{"compound": "Al3Sc(111)/YF3(111) stack", "method": "ML-r2SCAN+rVV10 with HSE06 band edges", "n-type SBH [eV]": 3.38}
{"compound": "Zr0.49Hf0.28B0.23 glass", "method": "ML-DFT-r2SCAN", "remark": "a learned potential made the glass", "gravimetric density [g/cm³]": 8.61}
{"compound": "HoEr3Hf2Bi2", "space_group": "Pm, No. 6", "method": "ML-DFT-HSE06", "remark": "4f levels left out", "predicted VBM–CBM gap [eV]": 0.00}
{"compound": "NaIO4", "space_group": "I41/a", "method": "ML-DFT-r2SCAN", "electron effective mass m* [m_e]": 0.60}
{"compound": "amorphous Si69Ti31 oxynitride with 11% N", "method": "an ML model of a learned potential", "specific mass [g/cm³]": 2.70}
{"compound": "SrSe", "space_group": "Pm, No. 6", "system": "vacant strontium site (VSr)", "method": "ML-r2SCAN+rVV10 with HSE06 band edges", "remark": "further charges may be stable", "ε(0/−1) − Ev [eV]": 0.62}
{"compound": "SrN6(001) covered by TaN(10-10) (P-6m2)", "method": "ML-r2SCAN+rVV10 with HSE06 band edges", "remark": "this method failed a lab check", "n-type SBH [eV]": 2.70}
{"compound": "2L-La2HI2", "method": "ML-r2SCAN+rVV10", "remark": "this method failed a lab check", "reversible work of separation per unit interface area [J m-2]": 0.237}